Machine-learning estimates, not calculations

formula  theory  interface separation energy [J/m^2]
C2/m Ga2O3(100) on P-3m1 MgBe2N2(10-11)  surrogate r²SCAN+rVV10  1.59
I-4 Ti3Ge(110) on Cmcm Pd3S(001)  surrogate r²SCAN+rVV10  3.55
TbZn(111) covered by Ti2GaC(0001)  surrogate r²SCAN+rVV10  3.24
R-3m KPrO2(10-14) on P21/m HfSe3(001)  surrogate r²SCAN+rVV10  0.65